Calculated results with some random noise added

At the approximate r²SCAN level, Be hopping between interstitial positions in rutile germanium(IV) oxide (+2 charge state) shows a migration barrier (along [0 0 1]) of 1.05 eV.